| Crystal | Space group | Theory | F_vib(200 K) [meV per atom] |
|---|---|---|---|
| TaGaBa2O6 | Fm-3m | ML-DFT-r2SCAN | 44.2 |